ML estimates for materials that may not exist:

| Crystal | Symmetry | Theory | Remark | Result |
|---|---|---|---|---|
| amorphous Ga$_{0.53}$Mg$_{0.47}$O$_{1.27}$ | - | ML-r²SCAN | a learned potential made the glass | low-frequency dielectric constant 10.8 |
| rhombohedral Sb$_{2}$NbCo$_{9}$ | R$\bar{3}$m | ML-r²SCAN | - | ω$_{p}$ 2.55 eV |